# Output of a DFT surrogate (not first-principles results)

Calculations on Rb₂ZrC (space group Cmcm, no. 63) with ML-HSE06 hybrid DFT yield a volume of 38.6 Å³/atom.
With ML-r2SCAN meta-GGA, we obtain for C₁₄H₁₅BrMnN₃O₃ (space group P1̄, no. 2) an electronic band gap at the r2SCAN level without SOC of 2.67 eV.
With ML-r2SCAN meta-GGA, we obtain for W₂Si₃O₁₂ (space group C2/c, no. 15) a m*h,∥c of 3.5 m0.
Calculations on Ca2Al5Fe2Sn3Au3 (space group Cmmm) with ML-r2SCAN meta-GGA yield a K of 80 GPa.
With ML-r2SCAN meta-GGA, we obtain for ZrIr₄Ge₆ (space group I4̄2m, no. 121) a N(EF) of 0.265 per eV per atom.
With ML-r2SCAN meta-GGA, we obtain for PdCu (space group P6̄m2, no. 187) a L* (CIELAB colour) of 82.1.
Calculations on Dy₂Os₂O₇ (space group Fd3̄m, no. 227) with ML-r2SCAN meta-GGA yield a Poisson's coefficient ν of 0.305.
With ML-r2SCAN meta-GGA, we obtain for YSc₂Ga₂ (space group P4/nmm, no. 129) an ε2^inter(0.5 eV) of 44.1.
Calculations on Rb2AgP (space group Cccm) with ML-r2SCAN+rVV10 yield an estimated direct band gap of 1.44 eV.
Calculations on Hf₂Pd₃AgSi₄ (space group P4̄m2, no. 115) with ML-r2SCAN meta-GGA yield a dielectric loss factor ε″ at 633 nm wavelength of 20.7.
Calculations on Ga₄SiSb₂Te (space group I4̄2m, no. 121) with ML-r2SCAN+rVV10 yield a Debye temp. (from avg. phonon frequency) of 320 K.
With ML-r2SCAN+rVV10, we obtain for Sr₃PrHfZrAs₆ (space group Pm, no. 6) a solar absorptance at zero transmittance of 61.7 %.